Compound, Space group, Case, Method, Remark, Result
LiSc2Ga3, "Cmme, No. 67", -, ML-r2SCAN meta-GGA, -, cohesive energy Ec 3.57 eV/atom
Sr3Ca3As4P2, "P-62m, No. 189", -, ML-r2SCAN+rVV10 and r2SCAN, -, absolute value of the hydrostatic piezoelectric charge coefficient 0.01 pC/N
Mg5SeS4, I4/mmm, Fe on Mg's site, ML-HSE06 hybrid DFT, further charges may be stable, transition level ε(0/−) measured down from the CBM 0.43 eV
Ru2I6NCl3, "Pmmm, No. 47", -, ML-r2SCAN meta-GGA, -, magnon bandwidth W 75 meV
RhAg2, "P21/c, No. 14", -, ML-r2SCAN+rVV10, -, ρλ product along the best axis 10.7 ×10⁻¹⁶ Ω m²
NbMo4Cd, "P4/mmm, No. 123", -, ML-r2SCAN meta-GGA, -, ρλ product along the best axis 10.6 ×10⁻¹⁶ Ω m²
Cd2CoO4, "Fd-3m, No. 227", -, ML-r2SCAN+U, -, magnetization 0.000 T
Sm6Sc4Fe3Al2BO24, "I-42d, No. 122", -, ML-HSE06 hybrid DFT, 4f moments left out, total magnetic moment per atom 0.000 μ_B/atom